Estimates, from a fitted model

# ML-estimated band gap [eV]; ML-estimated high-frequency dielectric constant
P2_1/c Rb2ZnGe3S8 is 3.2 4.2
Y3WCl3O6 is 3.7 4.2
Ag0.185Cu1.665Zn0.66Hg0.44SnS4.1 is 1.2 7.9
SrAl2Se2S2 is 4.4 4.7
FePbO3 is 1.4 7.5
LaBiTeSO is 0.38 14
SbPPt is 0.27 22
Nb0.1Sb0.9H4NCl6 is 3.0 3.2